{"compound": "Cs2Sn(OH)6", "space_group": "R-3", "method": "ML-HSE06", "predicted Eg^dir (with SOC) [eV]": 5.61}
{"compound": "K2NaAlAs2", "space_group": "#72", "method": "ML-r2SCAN+rVV10", "Poisson's ratio ν": 0.246}